Estimated by a model fitted to DFT

Compound & Space group & System & Functional & Remark & Result \\
\hline
3C-SiC & - & defect pair of Zn replacing Si and In replacing Si & surrogate HSE06 & - & pair binding energy (positive = bound) for In(Si)^-1 + Zn(Si)^-2 → (In(Si)-Zn(Si))^-3 -0.99 eV \\
HfO2 & Pca21 & Te on O's site next to Ti on Hf's site & estimated HSE06 & - & pair binding energy (positive = bound) for Te(O)^0 + Ti(Hf)^0 → (Te(O)-Ti(Hf))^0 1.06 eV \\
AlN & - & defect pair of a vacancy on the Al sublattice and Nb replacing Al & surrogate HSE06 & shallow levels aren't counted & (-1/-2) level relative to the valence band maximum 4.62 eV \\
GaN & - & defect pair of Cu in an interstitial position and Te replacing N & ML-estimated HSE06 & - & pair binding energy (positive = bound) for Te(N)^+1 + Cu(i)^+2 → (Te(N)-Cu(i))^+3 -0.72 eV \\
θ-Al2O3 & - & interstitial Cd diffusion, q=+2 & ML-estimated r²SCAN & - & migration barrier 0.8 eV \\
low quartz (SiO2) & - & defect pair of Na in an interstitial position and Zn replacing Si & ML-estimated HSE06 & - & pair binding energy (positive = bound) for neutral pair from neutral constituents 7.3 eV \\
ZnTe & - & interstitial Pd diffusion, q=+1 & estimated r²SCAN & - & migration barrier 0.28 eV \\
Si & - & Fe–vacancy pair moving on the Si sublattice, q=0 & surrogate r²SCAN & - & migration barrier 1.27 eV \\
rutile TiO2 & - & defect pair of H in an interstitial position and Re replacing Ti & surrogate HSE06 & shallow levels aren't counted & (+1/0) level relative to the valence band maximum 3.05 eV \\
beta-Ga2O3 & C2/m & defect pair of Ti replacing Ga and an O antisite on the Ga site & estimated HSE06 & - & pair binding energy (positive = bound) for O(Ga)^+2 + Ti(Ga)^+1 → (O(Ga)-Ti(Ga))^+3 -0.28 eV \\
HfZrO4 & Pc & defect pair of Mg replacing Zr and a Hf antisite on the O site, an ordered alloy & estimated HSE06 & shallow levels aren't counted & (+2/0) level relative to the valence band maximum 3.78 eV \\
zinc-blende BN & - & defect pair of Na replacing B and Cu replacing B & estimated HSE06 & - & pair binding energy (positive = bound) for Cu(B)^-1 + Na(B)^-2 → (Cu(B)-Na(B))^-3 -0.59 eV \\
WS2 & P63/mmc & Sr migration by the interstitial mechanism, bulk 2H, charge +2 & ML-r²SCAN & - & migration barrier 1.57 eV \\